Estimated by a model fitted to DFT

Q: What does surrogate r²SCAN+rVV10 give for bcc Na(100) on top of cubic SiC$_{2}$N$_{4}$(100) (remark: this method failed a lab check: work of separation)?
A: The ideal work of separation (W$_{sep}$) is 0.95 J/m^2.

Q: What does surrogate r²SCAN+rVV10 give for hexagonal NbSe$_{2}$(0001) on top of monoclinic Ni$_{3}$Sn$_{4}$(20$\bar{1}$)?
A: The ideal work of separation (W$_{sep}$) is 1 J/m^2.